{"formula": "Na(110)/YF3(111) stack", "xc": "ML-r²SCAN+rVV10 with HSE06 band edges", "electron barrier [eV]": 2.37}
{"formula": "Ir(001)/NaF(001) stack", "xc": "ML-r²SCAN+rVV10 with HSE06 band edges", "electron barrier [eV]": 4.92}
{"formula": "Ir(001)/BeO(11−20) stack", "xc": "ML-r²SCAN+rVV10 with HSE06 band edges", "electron barrier [eV]": 5.68}
{"formula": "Cr(110)/BaO-terminated BaZrO3(001) stack", "xc": "ML-r²SCAN+rVV10 with HSE06 band edges", "electron barrier [eV]": 1.04}
{"formula": "Sb(0001)/ZnAl2O4(001) stack", "xc": "ML-r²SCAN+rVV10 with HSE06 band edges", "electron barrier [eV]": 2.97}
{"formula": "Cu(111)/BaO-terminated BaSnO3(001) stack", "xc": "ML-r²SCAN+rVV10 with HSE06 band edges", "electron barrier [eV]": -0.07}
{"formula": "Rh(111)/AlN(10−10) stack", "xc": "ML-r²SCAN+rVV10 with HSE06 band edges", "electron barrier [eV]": 3.43}
{"formula": "Tl(0001)/LaOCl(001) stack", "xc": "ML-r²SCAN+rVV10 with HSE06 band edges", "electron barrier [eV]": 1.19}
{"formula": "Sr(111)/MgO(001) stack", "xc": "ML-r²SCAN+rVV10 with HSE06 band edges", "electron barrier [eV]": 2.13}
{"formula": "Ni(001)/KBr(001) stack", "xc": "ML-r²SCAN+rVV10 with HSE06 band edges", "electron barrier [eV]": 1.86}
{"formula": "Rh(001) on YPO4(100) (zircon structure)", "xc": "ML-r²SCAN+rVV10 with HSE06 band edges", "electron barrier [eV]": 4.06}
{"formula": "Sn(100)/ZrO2-terminated BaZrO3(001) stack", "xc": "ML-r²SCAN+rVV10 with HSE06 band edges", "electron barrier [eV]": 1.46}
{"formula": "Cd(0001) on K-ended KMgF3(001) (cubic perovskite structure)", "xc": "ML-r²SCAN+rVV10 with HSE06 band edges", "electron barrier [eV]": 4.78}
{"formula": "Pt(111)/ZnTiO3(10−14) stack", "xc": "ML-r²SCAN+rVV10 with HSE06 band edges", "electron barrier [eV]": 2.04}
{"formula": "CuAu(101)/La-terminated La2SiO5(010) stack", "xc": "ML-r²SCAN+rVV10 with HSE06 band edges", "electron barrier [eV]": 2.86}
{"formula": "Sn(100)/rutile-type GeO2(100) stack", "xc": "ML-r²SCAN+rVV10 with HSE06 band edges", "electron barrier [eV]": -0.30}